Task: estimate the ML-r²SCAN+rVV10 result for trigonal MgGe8Te2 in #164.
Answer: volume 25.3 Å³ per atom